Estimates, from a fitted model

Columns: ML-estimated hardness [GPa]; ML-estimated formation enthalpy [eV/at.]; ML-estimated bulk modulus K [gigapascals]; ML-estimated highest phonon frequency ω_max [cm⁻¹]
TbCr0.8B4Mo0.2 is 23.7 -0.67 213 851
KFeGe is 3.06 -0.12 30.1 297
MnCaPH6 is 2.99 -0.33 40.8 2148
Ca0.931Mg2.061Al0.0047Mn0.0033 is 2.02 -0.12 31.8 266
Ta0.91Re0.09 (Im-3m) is 3.55 -0.09 213 189
TiNbSi is 13.1 -0.73 166 432
Sb4Ni3 is 4.72 -0.26 106 258
Zr4GeN3 is 6.4 -1.6 197 528
HfNbCrTiVC5 is 26.9 -0.65 254 731
Ta0.97Re0.03 is 1.96 -0.04 204 188
NiGa2 is 4.44 -0.34 117 225
Gd5NO10 is 6.4 -3.3 143 917
Rb3V2As11Se is 3.06 -0.44 25.9 344
HgLaCuSe3 is 1.59 -1.1 51 211
CoGeS is 7.9 -0.41 128 414
NiS0.97Se0.03 (R3m) is 2.02 -0.50 112 372
Hf0.18Nb0.82B2 is 24.3 -0.78 282 830
LiNi2AlGe2 is 5.8 -0.44 106 402
Ag1.99Li0.01Zn0.88Fe0.12SnS4 is 2.11 -0.49 56 350
SrErAgS3 is 2.27 -1.8 61 278
Ga0.0612Cr1.9788Se3 is 4.33 -0.70 62 286
AsBRh3 is 6.0 -0.41 210 581
Mn2.56Fe0.1Rh5B2 is 6.3 -0.42 215 485
Ag3Te2 is 0.53 -0.10 51 170